Q: What does ML-r2SCAN+U give for Zn$_{3}$KO$_{6}$ (C2/m)?
A: The predicted band gap is 0.44 eV.

Q: What does ML-r²SCAN give for Mo$_{9}$Ga$_{4}$V$_{3}$N$_{8}$ (R$\bar{3}$m)?
A: The predicted band gap is 0.00 eV.